Learned estimates of DFT results for known or invented materials

Compound & Space group & System & Method & Remark & Result \\
\hline
AgCrS$_2$ & Pna2$_1$, No. 33 & $\mathrm{V_{Ag}}$, Δμ at the growth limit of lowest defect ΔH$_f$ & ML-r2SCAN with HSE06 band edges & further charges may be stable & formation energy with the Fermi level at midgap 0.26 eV \\
Zn$_2$SiO$_4$ & I$\bar{4}$2d, No. 122 & $\mathrm{As_{Si}}$ & an ML model of the study of a defect (r2SCAN, against HSE06's band edges, with one trapped carrier's self-interaction removed) & further charges may be stable & ΔH$_f$ of the defect at E$_F$ = E$_{VBM}$ + E$_g$/2 in its most favorable growth limit -0.06 eV \\
SiS2 & P-3m1 & interstitial Fe & an ML model of the study of a defect (r2SCAN+rVV10, against HSE06's band edges) & further charges may be stable & ΔH$_f$ of the defect at E$_F$ = E$_{VBM}$ + E$_g$/2 in its most favorable growth limit 0.55 eV \\
K$_2$AsP$_2$ & Fmmm, No. 69 & $\mathrm{As_{P}}$, Δμ at the growth limit of lowest defect ΔH$_f$ & ML-r2SCAN with HSE06 band edges & further charges may be stable & formation energy with the Fermi level at midgap -0.07 eV \\
NaLiS & Pnma, No. 62 & $\mathrm{Mg_{Li}}$ & an ML model of the study of a defect (r2SCAN, against HSE06's band edges, with one trapped carrier's self-interaction removed) & further charges may be stable & ΔH$_f$ of the defect at E$_F$ = E$_{VBM}$ + E$_g$/2 in its most favorable growth limit -0.19 eV \\
Ba$_3$Ti$_2$O$_7$ & Fmm2, No. 42 & $\mathrm{B_{i}}$, Δμ at the growth limit of lowest defect ΔH$_f$ & ML-r2SCAN with HSE06 band edges & further charges may be stable & formation energy with the Fermi level at midgap -1.59 eV \\
SrNiF$_6$ & R$\bar{3}$m, No. 166 & $\mathrm{Li_{Sr}}$, Δμ at the growth limit of lowest defect ΔH$_f$ & ML-r2SCAN with HSE06 band edges & further charges may be stable & formation energy with the Fermi level at midgap 2.43 eV \\
Ba$_2$ZnN$_2$ & I4/mmm, No. 139 & $\mathrm{Mg_{i}}$, Δμ at the growth limit of lowest defect ΔH$_f$ & ML-r2SCAN with HSE06 band edges & further charges may be stable & formation energy with the Fermi level at midgap 1.45 eV \\
BaPbSn & Pnma, No. 62 & $\mathrm{S_{i}}$ & an ML model of the study of a defect (r2SCAN, against HSE06's band edges) & further charges may be stable & ΔH$_f$ of the defect at E$_F$ = E$_{VBM}$ + E$_g$/2 in its most favorable growth limit 1.45 eV \\
CdYLiTe$_3$ & Cmcm, No. 63 & $\mathrm{Pr_{Y}}$, Δμ at the growth limit of lowest defect ΔH$_f$ & ML-r2SCAN+rVV10 with HSE06 band edges & further charges may be stable & formation energy with the Fermi level at midgap 0.13 eV \\
BaSrZnN$_2$ & I4mm, No. 107 & $\mathrm{N_{i}}$ & an ML model of the study of a defect (r2SCAN, against HSE06's band edges) & further charges may be stable & ΔH$_f$ of the defect at E$_F$ = E$_{VBM}$ + E$_g$/2 in its most favorable growth limit 2.24 eV \\
GaAl3P4 & P-43m & Si on Ga's site, in the growth that favours it most & ML-r2SCAN with HSE06 band edges & further charges may be stable & formation energy with the Fermi level at midgap -0.09 eV \\